1. glassy Te-Ge-Si (19 at.% Ge and 12 at.% Si, balance Te): ML-HSE06 hybrid DFT (remark: a learned potential made the glass) predicted bandgap energy with band tails omitted 1.36 eV
2. glassy Se-Ge-Sb-Si (24 at.% Ge, 21 at.% Sb and 11 at.% Si, balance Se): ML-HSE06 hybrid DFT (remark: a learned potential made the glass) predicted bandgap energy with band tails omitted 1.72 eV
3. amorphous Y57Sb43 oxynitride with 13% N: ML-HSE06 hybrid DFT (remark: a learned potential made the glass) predicted bandgap with tail states 3.46 eV
4. glassy Te-S-Ga-Ge (35 at.% S, 20 at.% Ga and 10 at.% Ge, balance Te): ML-r2SCAN+D3 (remark: a learned potential made the glass) predicted bandgap energy with band tails omitted 1.25 eV
5. glassy Si$_{21.1}$Al$_{10}$La$_{7.3}$O$_{48.7}$N$_{12.9}$: ML-HSE06 hybrid DFT (remark: a learned potential made the glass) predicted bandgap with tail states 4.54 eV
6. amorphous Sb64La36 oxide: ML-HSE06 hybrid DFT (remark: a learned potential made the glass) predicted bandgap with tail states 4.05 eV
7. glassy Te-Sb (37 at.% Sb, balance Te): ML-HSE06 hybrid DFT (remark: a learned potential made the glass) predicted bandgap energy with band tails omitted 1.17 eV
8. glassy silicon scandium oxide (Si$_{0.69}$Sc$_{0.31}$O$_{1.845}$): ML-HSE06 hybrid DFT (remark: a learned potential made the glass) predicted bandgap with tail states 5.63 eV
9. amorphous Ge40S39Te21: ML-r2SCAN+D3 (remark: a learned potential made the glass) predicted bandgap energy with band tails omitted 1.41 eV
10. glassy Te-Sb-Se-Si (19 at.% Sb, 13 at.% Se and 5 at.% Si, balance Te): ML-HSE06 hybrid DFT (remark: a learned potential made the glass) predicted bandgap energy with band tails omitted 1.29 eV
11. amorphous As39Sb11Te34Se16: ML-r2SCAN+D3 (remark: a learned potential made the glass) predicted bandgap energy with band tails omitted 1.15 eV
12. glassy Si-Mg-O (cation ratio Si:Mg = 93:7): ML-r2SCAN meta-GGA (remark: a learned potential made the glass) predicted bandgap with tail states 4.91 eV
13. amorphous Ge51Sb7S42: ML-HSE06 hybrid DFT (remark: a learned potential made the glass) predicted bandgap energy with band tails omitted 1.73 eV
14. glassy AsSb$_9$: ML-HSE06 hybrid DFT (remark: a learned potential made the glass) predicted bandgap energy with band tails omitted 1.27 eV
15. glassy silicon titanium scandium oxide (Si$_{0.57}$Ti$_{0.35}$Sc$_{0.08}$O$_{1.96}$): ML-HSE06 hybrid DFT (remark: a learned potential made the glass) predicted bandgap with tail states 4.57 eV
16. glassy Se-Ga-Si-Ge (20 at.% Ga, 13 at.% Si and 6 at.% Ge, balance Se): ML-r2SCAN+D3 (remark: a learned potential made the glass) predicted bandgap energy with band tails omitted 1.88 eV
17. glassy aluminum lanthanum silicon tantalum oxide (Al$_{0.54}$La$_{0.19}$Si$_{0.16}$Ta$_{0.11}$O$_{1.69}$): ML-HSE06 hybrid DFT (remark: a learned potential made the glass) predicted bandgap with tail states 5.40 eV
18. glassy Ge-Al-O (cation ratio Ge:Al = 80:20): ML-HSE06 hybrid DFT (remark: a learned potential made the glass) predicted bandgap with tail states 4.73 eV
19. glassy S-Si-Se-Ge (22 at.% Si, 18 at.% Se and 13 at.% Ge, balance S): ML-r2SCAN+D3 (remark: a learned potential made the glass) predicted bandgap energy with band tails omitted 2.43 eV
20. glassy Si$_{23.9}$Al$_{15.3}$O$_{40.7}$N$_{20.1}$: ML-r2SCAN meta-GGA (remark: a learned potential made the glass) predicted bandgap with tail states 3.63 eV
21. glassy aluminum tantalum tellurium oxide (Al$_{0.58}$Ta$_{0.26}$Te$_{0.16}$O$_{1.84}$): ML-r2SCAN meta-GGA (remark: a learned potential made the glass) predicted bandgap with tail states 3.42 eV
22. amorphous As79Mg21 oxide: ML-HSE06 hybrid DFT (remark: a learned potential made the glass) predicted bandgap with tail states 4.36 eV
23. glassy Te-S-Sb (36 at.% S and 15 at.% Sb, balance Te): ML-HSE06 hybrid DFT (remark: a learned potential made the glass) predicted bandgap energy with band tails omitted 1.33 eV
24. glassy As-Te-Ga-Si (29 at.% Te, 21 at.% Ga and 16 at.% Si, balance As): ML-HSE06 hybrid DFT (remark: a learned potential made the glass) predicted bandgap energy with band tails omitted 1.73 eV